Surrogate-model predictions

| formula | symmetry | case | theory | remark | result |
|---|---|---|---|---|---|
| alpha-Al2O3 | - | cobalt–zinc complex (Co_i–Zn_Al) | estimated HSE06 | shallow levels aren't counted | trap level E_t − E_v (+1/0) 3.85 eV |
| sinoite (Si2N2O) | - | sulfur–aluminum complex (S_N–Al_Si) | ML-estimated HSE06 | shallow levels aren't counted | trap level E_t − E_v (+1/0) 0.14 eV |
| m-ZrO2 | - | silicon–gallium complex (Si_O–Ga_Zr) | ML-estimated HSE06 | shallow levels aren't counted | trap level E_t − E_v (-2/-3) 3.69 eV |
| polar orthorhombic HfO2 | Pca21, no. 29 | cobalt–silicon complex (Co_i–Si_Hf) | surrogate HSE06 | - | E_b (positive means attraction) for (Si_Hf-Co_i)^• from Si_Hf^× + Co_i^• 1.07 eV |
| rutile GeO2 | - | chromium–strontium complex (Cr_i–Sr_Ge) | estimated HSE06 | - | E_b (positive means attraction) for Fermi level at the conduction band minimum 0.94 eV |
| 3C-SiC | F-43m | Ag on C's site next to B on C's site | estimated HSE06 | - | E_b (positive means attraction) for (Ag_C-B_C)^• from Ag_C^• + B_C^× 1.47 eV |
| ZnO | - | carbon–silver complex (C_O–Ag_Zn) | ML-predicted HSE06 | - | E_b (positive means attraction) for Fermi level at the valence band maximum 2.93 eV |
| AlN | P63mc | Sr migration by the vacancy mechanism, wurtzite, on Al's site, paired with a vacancy of Al, charge -4 | estimated r²SCAN | - | migration barrier 2.87 eV |
| InGaZnO4 | P2/m, no. 10 | titanium–magnesium complex (Ti_Zn–Mg_Zn), ordered arrangement of the alloy atoms | ML-estimated HSE06 | - | E_b (positive means attraction) for (Mg_Zn-Ti_Zn)^•• from Mg_Zn^× + Ti_Zn^•• 0.05 eV |
| C | Fd-3m | Cu migration by the interstitial mechanism, diamond-cubic, charge -1 | surrogate HSE06 | - | migration barrier 1.54 eV |
| Si | - | manganese–potassium complex (Mn_i–K_i) | ML-estimated HSE06 | shallow levels aren't counted | trap level E_t − E_v (+1/0) 1.04 eV |
| GaN | - | potassium–calcium complex (K_i–Ca_Ga) | surrogate HSE06 | shallow levels aren't counted | trap depth E_c − E_t (+1/0) 2.99 eV |
| Cu | - | diffusion of the As_Cu-V_Cu complex | estimated r²SCAN | - | migration barrier 0.87 eV |
| ordered Hf0.5Zr0.5O2 | Pc, no. 7 | tantalum–boron complex (Ta_Hf–B_Hf), ordered arrangement of the alloy atoms | ML-predicted HSE06 | - | E_b (positive means attraction) for (B_Hf-Ta_Hf)^• from B_Hf^× + Ta_Hf^• 0.31 eV |
| β-Si3N4 | P63/m | Ba on Si's site next to Te on N's site | ML-estimated HSE06 | - | E_b (positive means attraction) for (Ba_Si-Te_N)′′′ from Ba_Si′′ + Te_N′ 0.35 eV |
| SiO2 | P3221 | Cr migration by the interstitial mechanism, α-quartz, charge +3 | estimated r²SCAN | - | migration barrier 0.53 eV |
| zinc-blende Si0.5Ge0.5 | F-43m, no. 216 | sodium–iron complex (Na_i–Fe_i), ordered arrangement of the alloy atoms | ML-predicted HSE06 | - | E_b (positive means attraction) for (Fe_i-Na_i)^• from Fe_i^× + Na_i^• 0.18 eV |
| zinc-blende GaAs | F-43m | Al on Ga's site next to O on As's site | ML-HSE06 | shallow levels aren't counted | trap level E_t − E_v (+1/-1) 0.89 eV |
| tetragonal SnO | P4/nmm, no. 129 | potassium diffusing interstitially, q=+1 | ML-r²SCAN | - | migration barrier 0.58 eV |
| Ge | - | gold–arsenic complex (Au_Ge–As_Ge) | ML-estimated HSE06 | - | E_b (positive means attraction) for (As_Ge-Au_Ge)′′ from As_Ge^• + Au_Ge′′ + e⁻ 0.93 eV |
| InGaAs2 | P-4m2 | Mn migration by the interstitial mechanism, ordered zinc-blende, charge +1 | ML-r²SCAN | - | migration barrier 0.38 eV |
| zircon-type HfSiO4 | - | tantalum–gallium complex (Ta_Si–Ga_Si) | ML-estimated HSE06 | - | E_b (positive means attraction) for (Ga_Si-Ta_Si)′′′′ from Ga_Si′ + Ta_Si′′′ -0.71 eV |
| InP | - | silicon–carbon complex (Si_P–C_P) | ML-HSE06 | shallow levels aren't counted | trap level E_t − E_v (+2/-2) 0.42 eV |
| 2H-WSe2 | - | vacancy–sulfur complex (V_W–S_Se) | ML-estimated HSE06 | - | E_b (positive means attraction) for neutral pair from neutral constituents 0.35 eV |